Estimated by a model fitted to DFT

We ran surrogate DFT-HSE06 on the La–N complex (La_Zr–N_i) in monoclinic ZrO2 (P21/c) and found that its E_bind (> 0 is attractive) for La_Zr⁻ + N_i⁺ → (La_Zr-N_i)⁰ is 0.7 eV.
We ran estimated DFT-HSE06 on the Ca–Fe complex (Ca_Ga–Fe_Ga) in GaAs (remark: shallow levels aren't counted) and found that its (0/-) level relative to the valence band maximum is 0.16 eV.
We ran estimated DFT-HSE06 on the F–Zn complex (F_O–Zn_Si) in alpha-quartz SiO2 (P3221) and found that its E_bind (> 0 is attractive) for F_O⁺ + Zn_Si²⁻ → (F_O-Zn_Si)⁻ is 4 eV.
When the Ca–Y complex (Ca_Si–Y_Si) in zincblende Si0.5Ge0.5 (F-43m) (ordered alloy) is calculated with estimated DFT-HSE06, the E_bind (> 0 is attractive) for neutral pair from neutral constituents is 0.43 eV.